Estimates, from a fitted model

For each compound: ML-estimated volume per atom [Å³]; ML-estimated bulk modulus [GPa]
Ba4PSeO 32.9 37.1
Cs2Na4Ca2O5 17.78 48.8
CoPb6NO10 16.30 50